# Approximate values from a learned model for possibly hypothetical materials (not simulated directly)

[an ML model of a dielectric-dependent hybrid+SOC] SrZr0.25Ge0.75O3/K0.5Ag0.5NbO3 on LaAl0.5Sc0.5O3(001) (remark: this method failed a lab check): CBO (K0.5Ag0.5NbO3 relative to SrZr0.25Ge0.75O3) = -1.58 eV